Within ML-r2SCAN meta-GGA, S solute in hcp Co at 900 K is found to have a GB segregation free energy of -0.92 eV. the ML WSe2–Al0.6B0.4O1.5 interface was studied in ML-r²SCAN with hybrid band edges (remark: a learned potential made the glass; this method failed a lab check), where its conduction band offset of Al0.6B0.4O1.5 with respect to WSe2 equals 1.81 eV. Within ML-r2SCAN meta-GGA, TcZr on top of HfO2, with 4.5 O/nm² at the interface (remark: a learned potential made the glass) is found to have a rigid work of separation of 3.63 J m⁻². The Sn–Pd antisite pair in Pd2TiSn (Fm-3m) (charge: 0) was studied in ML-r2SCAN meta-GGA, where its defect formation energy E_form of a closely spaced antisite pair equals 1.45 eV. Ca2AlNbO6 (C2/m) was studied in ML-r2SCAN meta-GGA, where its electron effective mass equals 1.26 m0. SrLa2In3Ag6Au2 (C2/m) was studied in ML-r2SCAN meta-GGA, where its bare plasma frequency ωpl equals 3.72 eV. Within ML-r²SCAN with HSE06 band edges, N on O's site in NdAsO4 (I41/amd) (remark: further charges may be stable; 4f levels left out) is found to have a (+/0) defect level above the top of the valence band of 1.40 eV. Within ML-r²SCAN+rVV10 with HSE06 band edges, the CoAl(110)/LaInO3(100) (orthorhombic perovskite type) interface is found to have an electron Schottky barrier of 1.22 eV.